{"formula": "Be4Sb2S", "sg": "P3m1", "case": "(11-20) surface", "xc": "ML-r²SCAN+rVV10", "surface energy [J/m²]": 0.5}
{"formula": "triclinic Cu2NiWS6", "sg": "P1", "xc": "ML-r²SCAN+rVV10", "mean electron mass [electron masses]": 2.1}
{"formula": "bilayer MnSb2F12", "xc": "ML-r²SCAN+rVV10", "remark": "this method failed a lab check", "work of separation [J/m²]": 0.28}
{"formula": "Sc4GeS3", "sg": "Pm-3m", "xc": "ML-r²SCAN", "plasma frequency [eV]": 4.5}
{"formula": "orthorhombic Tl2PbSb", "sg": "Pbcm", "xc": "ML-r²SCAN+rVV10", "energy of formation [eV per atom]": 0.0}
{"formula": "81SiO2·10.7Nb2O5·8.3B2O3 glass", "xc": "ML-r²SCAN+rVV10", "remark": "a learned potential made the glass", "formation energy [eV/atom]": -2.9}
{"formula": "hexagonal Ag6LaBi", "sg": "P-6m2", "xc": "ML-r²SCAN", "plasma frequency [eV]": 3.5}
{"formula": "monoclinic SrCu2SiSe4", "sg": "C2", "xc": "ML-r²SCAN", "electronic permittivity by r2SCAN": 6.9}
{"formula": "In0.4375Ga0.5625As/AlAs0.5Sb0.5 on InP(001)", "xc": "ML-HSE06 + spin-orbit coupling", "remark": "this method failed a lab check", "electron barrier from the first layer into the second [eV]": 0.9}
{"formula": "Lu2Mo3Si4", "sg": "P21/c", "case": "(001) surface", "xc": "ML-r²SCAN", "surface energy [J/m²]": 2.2}
{"formula": "triclinic MgAl2Te3S", "sg": "P1", "xc": "ML-r²SCAN and r²SCAN+rVV10", "electronic permittivity": 5.9}
{"formula": "AuAl2(111)–single-layer BiOI interface", "xc": "ML-r²SCAN+rVV10 with HSE06 band edges", "remark": "this method failed a lab check", "electron barrier [eV]": -0.6}